KLiGdF5 (space group P21/c, No. 14) | ML-r2SCAN+rVV10 | hole mass: 19 m_e